Machine-learning estimates, not calculations

Calculations on Pm-3m MgAu(110) on I4/mcm Mo2B(001) with surrogate r2SCAN+rVV10 yield an interfacial work of separation of 3.03 J/m^2.